Surrogate-model predictions

| crystal | case | method | remark | result |
|---|---|---|---|---|
| cubic In2O3 | nearest-neighbor pair of an extra, interstitial nickel atom and an extra, interstitial hydrogen atom | estimated HSE06 | shallow levels aren't counted | position of the +3/+2 level above the VBM 1.73 eV |
| 4H-SiC | K_Si-O_i pair | surrogate HSE06 | - | binding energy (positive if they attract) (Fermi level at mid-gap) 1.71 eV |